ML-r2SCAN predicts that Cu2SnGeS4 in Pmn21 has an estimated rate of change of the minimum vertical gap with the natural logarithm of volume of -0.55 eV.
ML-r2SCAN predicts that MoPdBa$_{2}$O$_{6}$ in P$\bar{3}$m1 has an estimated rate of change of the minimum vertical gap with the natural logarithm of volume of 0.73 eV.
ML-r2SCAN predicts that Cd$_{7}$AlK$_{7}$F$_{24}$ in P$\bar{1}$ has an estimated rate of change of the minimum vertical gap with the natural logarithm of volume of -2.27 eV.
ML-r2SCAN predicts that BiNaAs$_{2}$O$_{7}$ in C2 has an estimated rate of change of the minimum vertical gap with the natural logarithm of volume of -2.17 eV.